Surrogate-model predictions

NdOBr(001) deposited on Ag2ZnSnS4(001) / ML-estimated r2SCAN+rVV10 / work of separation: 0.36 J/m²
InTe(111) deposited on V3S(110) / ML-estimated r2SCAN+rVV10 / work of separation: 1.55 J/m²